Learned estimates of DFT results (not first-principles results)

ML-r²SCAN with HSE06's shift run on amorphous Hf-Al-Ti-O (cation ratio Hf:Al:Ti = 88:7:5) (remark: a learned potential made the glass; this method failed a lab check) finished: predicted E_Tauc = 4.62 eV
ML-r²SCAN with HSE06's shift run on amorphous Se-Ca-Ge-Sb (32 at.% Ca, 25 at.% Ge and 9 at.% Sb, balance Se) (remark: a learned potential made the glass; this method failed a lab check) finished: predicted E_Tauc = 1.48 eV
ML-r²SCAN with HSE06's shift run on amorphous Zr69Sr31 oxide (remark: a learned potential made the glass; this method failed a lab check) finished: predicted E_Tauc = 5.26 eV
ML-r²SCAN with HSE06's shift run on amorphous Al65Ti22Ni13 oxide (remark: a learned potential made the glass; this method failed a lab check) finished: predicted E_Tauc = 4.30 eV
ML-r²SCAN with HSE06's shift run on amorphous Se-Mo-Ga (16 at.% Mo and 9 at.% Ga, balance Se) (remark: a learned potential made the glass; this method failed a lab check) finished: predicted E_Tauc = 1.47 eV
ML-r²SCAN with HSE06's shift run on amorphous Te-Se-In (43 at.% Se and 9 at.% In, balance Te) (remark: a learned potential made the glass; this method failed a lab check) finished: predicted E_Tauc = 0.69 eV
ML-r²SCAN with HSE06's shift run on amorphous Se-B (15 at.% B, balance Se) (remark: a learned potential made the glass; this method failed a lab check) finished: predicted E_Tauc = 1.60 eV
ML-r²SCAN with HSE06's shift run on amorphous silicon tungsten phosphorus oxide (Si0.57W0.31P0.12O2.37) (remark: a learned potential made the glass; this method failed a lab check) finished: predicted E_Tauc = 4.41 eV
ML-r²SCAN with HSE06's shift run on amorphous Ti13Si4In66Se17 (remark: a learned potential made the glass; this method failed a lab check) finished: predicted E_Tauc = 1.05 eV
ML-r²SCAN with HSE06's shift run on amorphous aluminum barium oxide (Al0.73Ba0.27O1.365) (remark: a learned potential made the glass; this method failed a lab check) finished: predicted E_Tauc = 5.44 eV
ML-r²SCAN with HSE06's shift run on amorphous Hf-Mg-Sc-O (cation ratio Hf:Mg:Sc = 81:16:3) (remark: a learned potential made the glass; this method failed a lab check) finished: predicted E_Tauc = 5.53 eV
ML-r²SCAN with HSE06's shift run on amorphous Sb80Bi20 oxide (remark: a learned potential made the glass; this method failed a lab check) finished: predicted E_Tauc = 3.25 eV
ML-r²SCAN with HSE06's shift run on amorphous Si23S55Se22 (remark: a learned potential made the glass; this method failed a lab check) finished: predicted E_Tauc = 2.44 eV
ML-r²SCAN with HSE06's shift run on amorphous silicon lithium oxide (Si0.65Li0.35O1.475) (remark: a learned potential made the glass; this method failed a lab check) finished: predicted E_Tauc = 6.79 eV
ML-r²SCAN with HSE06's shift run on amorphous Al61Y19B17Ni3 oxide (remark: a learned potential made the glass; this method failed a lab check) finished: predicted E_Tauc = 5.53 eV
ML-r²SCAN with HSE06's shift run on amorphous Zr31.4Ti5.1O44.4N19 (remark: a learned potential made the glass; this method failed a lab check) finished: predicted E_Tauc = 3.26 eV